Estimated by a model fitted to DFT

Crystal & Case & Theory & Result \\
\hline
corundum (Al2O3) & Li_i defect paired with a single Sr atom replacing Al at nearest-neighbour distance & ML-estimated HSE06 & stabilization energy of the pair in Sr_Al(-1) + Li_i(+1) → Sr_Al–Li_i(0) 0.64 eV \\
4H-SiC & As_Si-Pt_Si pair & ML-estimated HSE06 & charge-conserving binding energy for As_Si(+1) + Pt_Si(-1) → As_Si–Pt_Si(0) 0.45 eV \\
wurtzite GaN & N_i defect adjacent to F on the N sublattice & estimated HSE06 & binding energy (positive if they attract) (between neutral defects) 2.71 eV \\
ferroelectric orthorhombic HfO2 & 1NN complex of substitutional S on the O site with Ta substituting for Hf & estimated HSE06 & binding energy (Fermi level at mid-gap) 0.37 eV \\